According to ML-r2SCAN+rVV10 with HSE06 band edges, Co(0001) bonded to CaMoO₄(001) (scheelite type) has an electron barrier of 0.7 eV.
At the ML-r2SCAN+rVV10 with HSE06 band edges level, Ta(110) bonded to LiF(110) (rock salt type) shows an electron barrier of 4.9 eV.
According to ML-r2SCAN+rVV10 with HSE06 band edges, NiAl(110) bonded to HfGeO₄(001) (scheelite type) has an electron barrier of 1.7 eV.
At the ML-r2SCAN+rVV10 with HSE06 band edges level, Cu₃Au(111) bonded to Sc₂Si₂O₇(110) (thortveitite type) shows an electron barrier of 2.1 eV.
According to ML-r2SCAN+rVV10 with HSE06 band edges, W(110) bonded to V₂O₅(001) (shcherbinaite type) has an electron barrier of 0.4 eV.
At the ML-r2SCAN+rVV10 with HSE06 band edges level, TiN(001) bonded to ZnAl₂O₄(001) (spinel type) shows an electron barrier of 1.4 eV.
According to ML-r2SCAN+rVV10 with HSE06 band edges, Al(111) on TiO2-ended SrTiO3(001) (cubic perovskite structure) has an electron barrier of 0.1 eV.
At the ML-r2SCAN+rVV10 with HSE06 band edges level, CuPd(110) bonded to Al-terminated LiAlO₂(101) (γ-LiAlO2 type) shows an electron barrier of 3.6 eV.
At the ML-r2SCAN+rVV10 with HSE06 band edges level, Fe(110) bonded to LaOBr(001) (matlockite type) shows an electron barrier of 1.3 eV.
According to ML-r2SCAN+rVV10 with HSE06 band edges, Pt(001) on CeO2(111) (fluorite structure) has an electron barrier of 1.0 eV.
According to ML-r2SCAN+rVV10 with HSE06 band edges, Mo(110) bonded to ZrO₂(111) (baddeleyite structure) has an electron barrier of 1.2 eV.
According to ML-r2SCAN+rVV10 with HSE06 band edges, Al₃Sc(111) bonded to SiO₂(100) (rutile structure) has an electron barrier of 2.4 eV.
According to ML-r2SCAN+rVV10 with HSE06 band edges, Cu(001) bonded to SrF₂(111) (fluorite type) has an electron barrier of 3.4 eV.
According to ML-r2SCAN+rVV10 with HSE06 band edges, Pb(111) bonded to Mg₂SiO₄(100) (olivine type) has an electron barrier of 3.4 eV.
According to ML-r2SCAN+rVV10 with HSE06 band edges, Tl(0001) bonded to WO₃(001) (monoclinic tungsten trioxide type) has an electron barrier of 0.3 eV.
At the ML-r2SCAN+rVV10 with HSE06 band edges level, Na(110) bonded to BeAl₂O₄(101) (olivine type) shows an electron barrier of 3.5 eV.
According to ML-r2SCAN+rVV10 with HSE06 band edges, Ti(0001) bonded to Zr-terminated CaZrO₃(010) (orthorhombic perovskite type) has an electron barrier of 1.3 eV.
According to ML-r2SCAN+rVV10 with HSE06 band edges, Pd(111) on Ca-ended CaZrO3(010) (orthorhombic perovskite structure) has an electron barrier of 2.7 eV.
At the ML-r2SCAN+rVV10 with HSE06 band edges level, Ti(0001) bonded to La₂SiO₅(100) (X1 oxyorthosilicate type) shows an electron barrier of 1.5 eV.
According to ML-r2SCAN+rVV10 with HSE06 band edges, Ni(001) bonded to SrMoO₄(001) (scheelite type) has an electron barrier of 1.0 eV.
According to ML-r2SCAN+rVV10 with HSE06 band edges, Ag(001) bonded to La₂SiO₅(1̄01) (X1 oxyorthosilicate type) has an electron barrier of 2.8 eV.
At the ML-r2SCAN+rVV10 with HSE06 band edges level, TiN(001) bonded to Sr-terminated SrSnO₃(010) (orthorhombic perovskite type) shows an electron barrier of -0.4 eV.
At the ML-r2SCAN+rVV10 with HSE06 band edges level, W(110) on SnO(001) (litharge structure) shows an electron barrier of -0.1 eV.
At the ML-r2SCAN+rVV10 with HSE06 band edges level, Sb(0001) on Sr2TiO4(001) (K2NiF4 structure) shows an electron barrier of 2.4 eV.